Surrogate-model predictions

Compound & Functional & Remark & W$_{sep}$ [J/m²] \\
\hline
Pt (111)/B-terminated MgB$_2$ (10$\bar{1}$4) interface & ML-r²SCAN+rVV10 & this method has passed no lab check, and failed one on pairs that react & 3.9 \\
Al (001)/B-terminated NbB$_2$ (0001) interface & ML-r²SCAN+rVV10 & this method has passed no lab check, and failed one on pairs that react & 2.8 \\
Tl (0001)/Re-terminated ReB$_2$ (0001) interface & ML-r²SCAN+rVV10 & this method has passed no lab check, and failed one on pairs that react & 2.1 \\
cubic Pd$_{16}$S$_7$ (110) on top of cubic IrSb$_3$ (110) & ML-r²SCAN+rVV10 & this method failed a lab check: work of separation & 2.5 \\
Immm CsS(011) on I-42m Ag2BaGeS4(110) & ML-r²SCAN+rVV10 & - & 0.5 \\
orthorhombic Ag$_3$Sn (100) on top of trigonal Sc$_2$C (0001) & ML-r²SCAN+rVV10 & - & 2.6 \\
orthorhombic W$_2$C (010) on top of cubic YAg (110) & ML-r²SCAN+rVV10 & - & 3.9 \\
Fm-3m Rb2SnCl6(111) on P63/mmc MoTe2(0001) & ML-r²SCAN+rVV10 & - & 0.3 \\
trigonal Ta$_2$C (10$\bar{1}$0) on top of hexagonal NbSe$_2$ (0001) & ML-r²SCAN+rVV10 & - & 2.5 \\
orthorhombic YSi (111) on top of tetragonal NiF$_2$ (110) & ML-r²SCAN+rVV10 & this method failed a lab check: work of separation & 1 \\
Pm-3m ThTe(110) on Fm-3m LuS(100) & ML-r²SCAN+rVV10 & - & 1.5 \\
hexagonal MoP (0001) on top of rhombohedral B$_{13}$C$_2$ (0001) & ML-r²SCAN+rVV10 & - & 5.2 \\